Surrogate-model predictions

We ran surrogate r2SCAN+rVV10 on a film of cubic V₃Sn(110) on trigonal SiO₂(01-11) (remark: this method failed a lab check: work of separation) and found that its W_sep is 2.63 J/m2.
We ran surrogate r2SCAN+rVV10 on Fd-3m Bi2Ir2O7(100) on C2/c Cu6Sn5(001) and found that its W_sep is 1.55 J/m2.
When P63/mcm Sc5Si3(0001) on Fm-3m SnTe(111) is calculated with surrogate r2SCAN+rVV10 (remark: this method failed a lab check: work of separation), the W_sep is 2.09 J/m2.
When a film of B3 AlSb(110) on rhombohedral RbHoS₂(10-14) is calculated with surrogate r2SCAN+rVV10, the W_sep is 0.47 J/m2.
When a film of fcc Cu(111) on SiO₂(001) [I-42d] is calculated with surrogate r2SCAN+rVV10 (remark: this method failed a lab check: work of separation), the W_sep is 1.43 J/m2.
We ran surrogate r2SCAN+rVV10 on a film of Au(001) on AlN(10−10) (wurtzite type) (remark: this method failed its lab check) and found that its W_sep is 1.87 J/m2.
We ran surrogate r2SCAN+rVV10 on a film of NaCl-type PaN(100) on cubic GaN(110) (remark: this method failed a lab check: work of separation) and found that its W_sep is 2.22 J/m2.
We ran surrogate r2SCAN+rVV10 on Pm-3m TiRu(100) on R-3m RbLaSe2(10-14) (remark: this method failed a lab check: work of separation) and found that its W_sep is 1.61 J/m2.
When a film of SiC(100) [F-43m] on cubic SnF₃(100) is calculated with surrogate r2SCAN+rVV10, the W_sep is 3.39 J/m2.
When Pmmn Cu3Ge(001) on P-6m2 WC(10-10) is calculated with surrogate r2SCAN+rVV10, the W_sep is 2.7 J/m2.
When a film of hexagonal MoTe₂(0001) on ilmenite-type CaSnO₃(0001) is calculated with surrogate r2SCAN+rVV10, the W_sep is 0.35 J/m2.
We ran surrogate r2SCAN+rVV10 on a film of K2NiF4-type Ba₂ZrS₄(001) on cubic K₂PdCl₆(111) and found that its W_sep is 0.54 J/m2.
We ran surrogate r2SCAN+rVV10 on Fm-3m Ir(110) on I4/mmm Pa(110) and found that its W_sep is 6.6 J/m2.
When a film of Sc(0001) on YF₃(010) (β-YF3 type) is calculated with surrogate r2SCAN+rVV10 (remark: this method failed a lab check: a work of adhesion's change between two substrates), the W_sep is 1 J/m2.
We ran surrogate r2SCAN+rVV10 on Pm-3m HfRu(111) on P4/mmm MnPt(001) and found that its W_sep is 4.15 J/m2.
When Fd-3m TiW(110) [bcc (110)] on P-62m CaP(10-10) is calculated with surrogate r2SCAN+rVV10 (remark: this method failed a lab check: work of separation), the W_sep is 2.73 J/m2.
When P-3m1 Sb2Te(0001) on P63/mcm Y5Si3(0001) is calculated with surrogate r2SCAN+rVV10, the W_sep is 2.28 J/m2.
When a film of pyrite-type PdSb₂(110) on cubic TiIr₃(110) is calculated with surrogate r2SCAN+rVV10, the W_sep is 3.47 J/m2.
When a film of monoclinic Cu₂GeSe₃(010) on cubic antiperovskite Na₃OCl(110) is calculated with surrogate r2SCAN+rVV10, the W_sep is 0.83 J/m2.
When a film of face-centered cubic Th(111) on trigonal IrGe₄(0001) is calculated with surrogate r2SCAN+rVV10, the W_sep is 3.15 J/m2.
When R-3 Mo3Te4(10-11) on P63/mcm Ti5Si3(10-10) is calculated with surrogate r2SCAN+rVV10, the W_sep is 2.16 J/m2.
When a film of tetragonal Mo₂N(001) on rhombohedral NiS(10-11) is calculated with surrogate r2SCAN+rVV10, the W_sep is 2.45 J/m2.
When a film of hexagonal Dy(0001) on rhombohedral HgIn(10-14) is calculated with surrogate r2SCAN+rVV10, the W_sep is 2.35 J/m2.
We ran surrogate r2SCAN+rVV10 on a film of tetragonal Sn(100) on B1 TbTe(100) and found that its W_sep is 0.94 J/m2.